ML-HSE06 predicts that substitutional Mg on the Ga site in monoclinic Ga8Cu2Pd3Se13S3 (C2) (remark: further charges may be stable) has an E(1−/0) - E_VBM of 0.1 eV. ML-r2SCAN predicts that rhombohedral As2SeS2 (R-3m) has an electron effective mass of 0.20 m_0.